Estimates for ideal, clean interfaces

V2C(010) (Pbcn)/Ni2In3(01-11) (P-3m1) was studied in estimated r2SCAN+rVV10, where its ideal work of separation equals 2.87 J m⁻².

Ho(0001) (P6_3/mmc)/TaTe2(20-1) (C2/m) was studied in estimated r2SCAN+rVV10, where its ideal work of separation equals 1.98 J m⁻².

Within estimated r2SCAN+rVV10, Rh(110) (Fm-3m)/LaAlO3(0001) (R-3c) (remark: this method failed a lab check: work of separation) is found to have an ideal work of separation of 1.17 J m⁻².

Within estimated r2SCAN+rVV10, F-43m AlAs(110) on P63/mmc YSF(10-10) is found to have an ideal work of separation of 0.89 J m⁻².